Surrogate-model predictions

W migration by the interstitial mechanism in SnO [P4/nmm] (tetragonal, charge +2) was studied in estimated DFT-r2SCAN, where its migration barrier equals 1.07 eV.